# ML estimates for known or invented materials (not calculations)

Cs3LiBr4 (space group Pmmn) by ML-HSE06 -> predicted energy band gap 5.39 eV
Y2Se3 (space group Fddd), Cs incorporated on the Se sublattice (Cs(Se)) by ML-r2SCAN+rVV10 with HSE06 band edges (remark: further charges may be stable) -> (+/0) donor level above the valence band 1.89 eV